Al$_2$As$_4$MgSi (I$\bar{4}$), $\mathrm{V_{As}}$
functional: ML-HSE06
remark: further charges may be stable
transition level above valence band (+1/0): 0.96 eV

AgC$_4$CoN$_4$ (P4$_2$/mcm)
functional: ML-r2SCAN
mean electron effective mass: 5.5 m_e

YScO3 (Ibca), V on Y's site
functional: ML-HSE06
remark: further charges may be stable
transition level above valence band (0/-1): 4.09 eV

Ga$_2$O$_{18}$Tb$_6$UW (P6$_3$)
functional: ML-r2SCAN
remark: without LO-TO splitting
highest zone-center phonon frequency: 837 cm-1

GaSb (P6$_3$mc), $\mathrm{Sn_{Sb}}$
functional: an ML model of the study of a defect (r2SCAN+rVV10, against HSE06's band edges)
remark: further charges may be stable
defect's formation energy in mid-gap, under the growth that favours it: 0.02 eV

GeO$_7$ScTiY (Pm)
functional: ML-r2SCAN
static dielectric constant: 22.5

interface between Ni$_3$Ge and 4H-SiC(0001)
functional: ML-r2SCAN
interface energy: 1.24 J/m²

tetragonal Pt$_2$Si(101)/orthorhombic GeAsSe(001) Schottky contact
functional: ML-r2SCAN+rVV10 with HSE06 band edges
remark: this method failed a lab check
electron barrier: 0.89 eV